Compound	Symmetry	System	Functional	Remark	Result
interface of SrTi0.75Ge0.25O3 with Ba0.5Sr0.5TiO3, strained to SrTiO3 (001)	-	-	an ML model of a dielectric-dependent hybrid + spin-orbit coupling	this method failed a lab check	barrier height for holes going from SrTi0.75Ge0.25O3 to Ba0.5Sr0.5TiO3 -0.14 eV
V5Sn3O	P6/mmm	-	ML-r2SCAN	-	predicted band-gap energy 0.00 eV
CoAl(110) on RuSi(110) (caesium chloride structure)	-	-	ML-r2SCAN+rVV10	this method failed a lab check	work of separation W_sep 3.85 J/m^2
non-crystalline Si0.48La0.34Mg0.18Ox	-	-	ML-r2SCAN	a learned potential made the glass	predicted gap with tail states 4.49 eV
niobium nitride (100) contact to single-layer zirconium trisulfide	-	-	ML-r2SCAN+rVV10 with HSE06 band edges	this method failed a lab check	Φ_Bn 0.16 eV
Cs3Sb4As6Pd8	I4/mmm, No. 139	-	ML-r2SCAN	-	modulus of rigidity (G) 17.5 GPa
Zr5O2N4I4	P-3m1, No. 164	-	ML-HSE06+D3	-	heat of formation -1.95 eV atom⁻¹
K2Rb3Ta2V3N10	Fd-3m, No. 227	(331) surface plane	ML-r2SCAN	-	surface formation energy 1.33 J/m^2
Mg4Ni3Pd	R-3m	(0001) surface	ML-r2SCAN	-	vacuum work function 3.76 eV
rhenium(0001)/hafnium oxide (110) (polar orthorhombic hafnia type) interface	-	-	ML-r2SCAN+rVV10	this method failed a lab check	work of separation W_sep 1.94 J/m^2
Ge8H2Cu2N12O	C2/c	-	ML-r2SCAN+rVV10	-	hole mass 4.8 m₀
BaLaGaO4	P212121	at 300 K	ML-r2SCAN	-	lattice thermal conductivity without isotope scattering 1.98 W/mK